## InNa3Cs2O4 (P-1)
ML-DFT-r2SCAN results
electron mass parallel to the c-axis: 0.42 m0

## WVRbO6 (P-31c)
ML-DFT-r2SCAN results
electron mass parallel to the c-axis: 22.7 m0

## BeSiAsP (I2_12_12_1)
ML-DFT-r2SCAN results
electron mass parallel to the c-axis: 0.44 m0

## SrB5O7F3 (Pc)
ML-DFT-r2SCAN results
electron mass parallel to the c-axis: 0.54 m0

## C9H4N2O4Sb (P2_1/c)
ML-r2SCAN+rVV10 results
electron mass parallel to the c-axis: 6.0 m0

## Hf2Ba3GeO9 (P-3m1)
ML-DFT-r2SCAN results
electron mass parallel to the c-axis: 0.68 m0

## MnMgF4 (Cmmm)
ML-r2SCAN+U results
electron mass parallel to the c-axis: 0.52 m0

## AuMoTb4O8 (P2_1/c)
ML-DFT-r2SCAN results
electron mass parallel to the c-axis: 1.67 m0

## KNiIO6 (P312)
ML-DFT-r2SCAN results
electron mass parallel to the c-axis: 12.4 m0

## TcRa2O4 (I4/mmm)
ML-DFT-r2SCAN results
electron mass parallel to the c-axis: 3.2 m0

## Ga3CrMg2Te2O12 (C2/c)
ML-DFT-r2SCAN results
electron mass parallel to the c-axis: 0.89 m0

## PdNi2K2S4 (Fmmm)
ML-r2SCAN+rVV10 results
electron mass parallel to the c-axis: 1.42 m0

## CaCrSeO6 (P-31c)
ML-DFT-r2SCAN results
electron mass parallel to the c-axis: 27.1 m0

## K3Zn5P3PtF2 (P3)
ML-DFT-r2SCAN results
electron mass parallel to the c-axis: 2.16 m0

## TlH2NbO3 (Pna2_1)
ML-DFT-r2SCAN results
electron mass parallel to the c-axis: 1.19 m0

## SnMo2O8 (P-31c)
ML-r2SCAN+rVV10 results
electron mass parallel to the c-axis: 7.5 m0

## Cs3KCd2Pd2F12 (P21)
ML-DFT-r2SCAN results
electron mass parallel to the c-axis: 9.2 m0

## SnCdTl2S4 (I-42m)
ML-r2SCAN+rVV10 results
electron mass parallel to the c-axis: 0.31 m0

## Tl2KCuCl4 (Fddd)
ML-r2SCAN+rVV10 results
electron mass parallel to the c-axis: 0.63 m0

## Mg3SrSe4 (P-62c)
ML-DFT-r2SCAN results
electron mass parallel to the c-axis: 0.31 m0

## TmTlTe2 (R-3m)
ML-r2SCAN+rVV10 results
electron mass parallel to the c-axis: 1.52 m0

## Rb2CoSnO4 (P-1)
ML-r2SCAN+U results
electron mass parallel to the c-axis: 0.40 m0

## V4Li4Si2CO16 (C2/c)
ML-r2SCAN+U results
electron mass parallel to the c-axis: 8.3 m0

## Bi2HoO4I (P4/mmm)
ML-DFT-r2SCAN results
electron mass parallel to the c-axis: 0.44 m0

## HgK3Fr3F8 (R-3m)
ML-DFT-r2SCAN results
electron mass parallel to the c-axis: 0.75 m0

## Bi5TlSe8 (P-42m)
ML-r2SCAN+rVV10 results
electron mass parallel to the c-axis: 0.95 m0

## Er3TiNa3O8 (R-3m)
ML-DFT-r2SCAN results
electron mass parallel to the c-axis: 7.6 m0

## CsLiNaCl3 (P21/m)
ML-r2SCAN+rVV10 results
electron mass parallel to the c-axis: 0.45 m0

## Nb2SnO7 (Cmmm)
ML-r2SCAN+rVV10 results
electron mass parallel to the c-axis: 0.46 m0

## Bi4SnMgRb4Cs2 (Cm)
ML-r2SCAN+rVV10 results
electron mass parallel to the c-axis: 0.172 m0

## FrCrSe2O8 (P-3)
ML-DFT-r2SCAN results
electron mass parallel to the c-axis: 13.0 m0

## Cu5V2Ra4O12 (P1)
ML-r2SCAN+U results
electron mass parallel to the c-axis: 2.31 m0